Estimated by a model fitted to DFT

compound; theory; remark; work of separation [J/m²]
tungsten carbide (11-20) grown on boron(01-12); ML-predicted r²SCAN+rVV10; this method failed a lab check: work of separation; 4.45
YAg(100) grown on aluminum(100); ML-predicted r²SCAN+rVV10; -; 2.53
Rb₂HgO₂(001) grown on Ba₃P₂O₈(0001); ML-predicted r²SCAN+rVV10; -; 0.44
Fm-3m Ac(110) on Im-3m Fe(110); ML-predicted r²SCAN+rVV10; -; 2.51
titanium trisulfide (101) grown on Sr₃P₂O₈(01-15); ML-predicted r²SCAN+rVV10; -; 0.45
Zr₅Si₃(10-10) grown on magnesium(0001); ML-predicted r²SCAN+rVV10; -; 2.31
platinum(111) grown on AgCu₂PS₄(010); ML-predicted r²SCAN+rVV10; this method failed a lab check: work of separation; 1.53
calcium(110) grown on AlInN₂(010) [wurtzite (10-10)]; ML-predicted r²SCAN+rVV10; this method failed a lab check: work of separation; 2.61
Fm-3m PbTe(111) on I-42d CuBSe2(103); ML-predicted r²SCAN+rVV10; -; 0.59
P42/mnm MgH2(100) on I41/a SrMoO4(101); ML-predicted r²SCAN+rVV10; -; 0.43
PrHg(111) grown on Ba₂ZnN₂(110); ML-predicted r²SCAN+rVV10; this method failed a lab check: work of separation; 1.42
tantalum monoboride (101) with a thallium(0001) overlayer; ML-predicted r²SCAN+rVV10; this method has passed no lab check, and failed one on pairs that react; 1.76
lithium metasilicate (100) with a cerium(111) overlayer; ML-predicted r²SCAN+rVV10; this method failed a lab check: a work of adhesion's change between two substrates; 0.96
Cmcm ZrSi2(010) on P-3m1 SrZn2P2(10-11); ML-predicted r²SCAN+rVV10; this method failed a lab check: work of separation; 1.46
P4/nmm LaOCl(001) on Pnma CaZrO3(010); ML-predicted r²SCAN+rVV10; -; 0.67
V₂GaC(0001) grown on tungsten carbide (10-11); ML-predicted r²SCAN+rVV10; -; 5.16
cadmium fluoride (110) with a chromium(110) overlayer; ML-predicted r²SCAN+rVV10; this method failed a lab check: a work of adhesion's change between two substrates; 2.32
yttrium monosilicide (111) grown on rhodium(110); ML-predicted r²SCAN+rVV10; -; 4.1
SrAg₅(0001) grown on yttrium monoselenide (100); ML-predicted r²SCAN+rVV10; -; 1.11
niobium pentoxide (100) grown on silica(101) (P4₁2₁2); ML-predicted r²SCAN+rVV10; -; 2.63
TiRe(111) grown on niobium(100); ML-predicted r²SCAN+rVV10; -; 5.59
magnesium iodide (0001) grown on boron phosphide (111)B; ML-predicted r²SCAN+rVV10; -; 0.21
SrHg(111) grown on aluminum phosphate (0001); ML-predicted r²SCAN+rVV10; this method failed a lab check: work of separation; 1.93
dimolybdenum carbide (101) grown on dysprosium(0001); ML-predicted r²SCAN+rVV10; -; 3.87